Estimated by a model fitted to DFT

estimated r2SCAN+rVV10 run on cubic ZrRu(100) covered by cubic Ca(100) finished: ideal work of separation (W_sep) = 2.74 J/m2
estimated r2SCAN+rVV10 run on tetragonal ZnGa2Se4(100) covered by cubic YIr2(100) (remark: this method failed a lab check: work of separation) finished: ideal work of separation (W_sep) = 1.85 J/m2
estimated r2SCAN+rVV10 run on P42/mnm Ti2N(110) on Fm-3m Al(111) finished: ideal work of separation (W_sep) = 3.29 J/m2
estimated r2SCAN+rVV10 run on Pm-3m SmRh(111) on P-3m1 Tm2O2S(0001) (remark: this method failed a lab check: work of separation) finished: ideal work of separation (W_sep) = 1.95 J/m2
estimated r2SCAN+rVV10 run on cubic Li2Te(111) covered by rhombohedral Ba2NF(10-14) finished: ideal work of separation (W_sep) = 0.71 J/m2
estimated r2SCAN+rVV10 run on CsCl-type TmTl(111) covered by antifluorite Ir2P(111) finished: ideal work of separation (W_sep) = 3.29 J/m2
estimated r2SCAN+rVV10 run on cubic KCl(100) covered by cubic TlBr(110) finished: ideal work of separation (W_sep) = 0.25 J/m2
estimated r2SCAN+rVV10 run on hexagonal GaN(11-20) covered by hexagonal V2AlC(0001) (remark: this method failed a lab check: work of separation) finished: ideal work of separation (W_sep) = 3.55 J/m2
estimated r2SCAN+rVV10 run on monoclinic Cu2SiSe3(010) covered by cubic Cu3Au(110) (remark: this method failed a lab check: work of separation) finished: ideal work of separation (W_sep) = 1.62 J/m2
estimated r2SCAN+rVV10 run on cubic CuI(100) covered by tetragonal WSi2(001) (remark: this method failed a lab check: work of separation) finished: ideal work of separation (W_sep) = 1 J/m2
estimated r2SCAN+rVV10 run on rhombohedral Y6WO12(01-12) covered by tetragonal Co2B(101) (remark: this method failed a lab check: work of separation) finished: ideal work of separation (W_sep) = 1.38 J/m2
estimated r2SCAN+rVV10 run on Pm-3n V3Ge(110) on P63/mmc BaAgSb(10-10) (remark: this method failed a lab check: work of separation) finished: ideal work of separation (W_sep) = 1.76 J/m2